A fitted model's guesses:

With ML-r2SCAN+rVV10, we obtain for amorphous Ge47Te31Se22 (remark: a learned potential made the glass) a modulus of elasticity in tension of 28 GPa. Calculations on GeSbTe glass (atomic ratio Ge:Sb:Te = 45:28:27) with ML-r2SCAN+rVV10 (remark: a learned potential made the glass) yield a modulus of elasticity in tension of 38 GPa. Calculations on GeAsTe glass (atomic ratio Ge:As:Te = 42:25:33) with ML-r2SCAN+rVV10 (remark: a learned potential made the glass) yield a modulus of elasticity in tension of 33 GPa. Calculations on WN glass (atomic ratio W:N = 72:28) with ML-DFT (r2SCAN) (remark: a learned potential made the glass; the modulus is about 15% above a fully relaxed glass's) yield a modulus of elasticity in tension of 237 GPa.